Surrogate-model predictions

1. VNi3 (112)/Sb2Te3 (0001) interface: estimated r²SCAN+rVV10 (remark: this method failed a lab check: work of separation) work of interfacial separation 1.79 J/m²
2. Ta2Se (001)/WO3 (001) interface: estimated r²SCAN+rVV10 (remark: this method failed a lab check: work of separation) work of interfacial separation 0.38 J/m²
3. NiSi (011)/MoP2 (010) interface: estimated r²SCAN+rVV10 work of interfacial separation 2.84 J/m²
4. V2AlC (0001)/RbTbSe2 (11-20) interface: estimated r²SCAN+rVV10 (remark: this method failed a lab check: work of separation) work of interfacial separation 1.83 J/m²
5. Mo3Al2C (110)/Sr3SiO (001) interface: estimated r²SCAN+rVV10 (remark: this method failed a lab check: work of separation) work of interfacial separation 1.98 J/m²
6. NbO (100)/V3B2 (110) interface: estimated r²SCAN+rVV10 work of interfacial separation 4.89 J/m²
7. NbAs (001)/IrSi (011) interface: estimated r²SCAN+rVV10 work of interfacial separation 4.47 J/m²
8. hexagonal Si3N4 (10-10)/NaNO3 (10-14) interface: estimated r²SCAN+rVV10 work of interfacial separation 0.87 J/m²
9. NbP (001)/Mg2Ge (111) interface: estimated r²SCAN+rVV10 (remark: this method failed a lab check: work of separation) work of interfacial separation 2.13 J/m²
10. Ti6O (0001)/LaPd3 (111) interface: estimated r²SCAN+rVV10 work of interfacial separation 3.73 J/m²
11. IrF3 (10-14)/BaTiF6 (01-12) interface: estimated r²SCAN+rVV10 work of interfacial separation 2.02 J/m²
12. P-3m1 Co2AlSi2(11-20) on Pm-3m LuMg(100): estimated r²SCAN+rVV10 work of interfacial separation 3.16 J/m²